Output of a DFT surrogate.

crystal & symmetry & theory & ionic dielectric constant \\
\hline
rhombohedral CsPrS$_{2}$ & R-3m & ML-r²SCAN and r²SCAN+rVV10 & 7.6 \\
Sr3MgPtO6 & R-3c & ML-r2SCAN meta-GGA & 7.6 \\
LaTi4P2W6O26 & Pm & ML-r²SCAN+U and HSE06 & 16.7 \\
trigonal SrMnSO$_{6}$ & P312 & ML-r²SCAN+U and HSE06 & 6.7 \\
Gd3Bi5O12 & Ia-3d & ML-r2SCAN meta-GGA & 17.7 \\
monoclinic CaRuN$_{3}$ & C2/m & ML-r²SCAN and HSE06 & 8.8 \\
Sr2ZnCoO4 & P21/m & ML-r²SCAN+U and HSE06 & 9.3 \\
monoclinic MgMn$_{7}$Sb$_{8}$S$_{16}$Br$_{8}$ & C2/m & ML-r2SCAN meta-GGA & 16.6 \\
CsK2CoO2 & I4/mmm & ML-r²SCAN and HSE06 & 7.2 \\
trigonal Al$_{3}$In$_{3}$Bi$_{8}$Au$_{2}$Se$_{3}$S$_{13}$ & P312 & ML-r2SCAN meta-GGA & 16.6 \\
tetragonal Bi$_{2}$SrO$_{4}$ & P4/ncc & ML-PBEsol+U & 12.0 \\
Cd2Pd3O8 & R-3m & ML-r2SCAN meta-GGA & 4.7 \\
monoclinic NaLa$_{4}$O$_{6}$F & C2 & ML-r2SCAN meta-GGA & 18.0 \\
monoclinic Pb$_{4}$Ru$_{3}$WO$_{12}$ & Cm & ML-r2SCAN meta-GGA & 39.7 \\
orthorhombic Ba$_{2}$CaAs$_{2}$ & Cmc2$_{1}$ & ML-r²SCAN and r²SCAN+rVV10 & 8.2 \\
monoclinic PbAu$_{2}$O$_{5}$ & P2$_{1}$/c & ML-r2SCAN meta-GGA & 5.6 \\
monoclinic SrMn$_{2}$V$_{2}$GeO$_{11}$ & C2/m & ML-r²SCAN+U and HSE06 & 8.6 \\
ZnO2 & Pbca & ML-r²SCAN and HSE06 & 5.8 \\
half-Heusler lithium zinc phosphide & - & ML-r2SCAN meta-GGA & 5.4 \\
Zn3Se2O & Cc & ML-r2SCAN meta-GGA & 4.34 \\
Li2YBiSeS3 & P21/m & ML-r²SCAN and r²SCAN+rVV10 & 25.3 \\
monoclinic NiMg$_{2}$O$_{3}$ & C2/m & ML-r²SCAN and HSE06 & 7.0 \\
monoclinic Sb$_{4}$Te$_{3}$S$_{3}$ & P2$_{1}$/m & ML-r²SCAN and r²SCAN+rVV10 & 97 \\
cubic Sr$_{2}$Ti$_{2}$RuO$_{8}$ & F-43m & ML-r2SCAN meta-GGA & 62 \\
rhombohedral HoBiO$_{3}$ & R3c & ML-r2SCAN meta-GGA & 20.2 \\
orthorhombic CeNbO$_{4}$F & P222$_{1}$ & ML-r2SCAN meta-GGA & 28.3 \\
trigonal RbK2LuV2O8 & P-3m1 & ML-r2SCAN meta-GGA & 7.9 \\
orthorhombic Tm$_{2}$GeTe$_{4}$ & Pnma & ML-r2SCAN meta-GGA & 21.0 \\
monoclinic Ca$_{3}$Ti$_{3}$NiSi$_{2}$O$_{14}$ & P2/c & ML-r2SCAN meta-GGA & 20.2 \\
orthorhombic RbRa$_{2}$IO$_{6}$ & Pbca & ML-r2SCAN meta-GGA & 10.1 \\
C16H11N4O3Re & P-1 & ML-r²SCAN and r²SCAN+rVV10 & 0.63 \\
tetragonal La$_{2}$AlS$_{3}$N & I4mm & ML-r2SCAN meta-GGA & 16.9 \\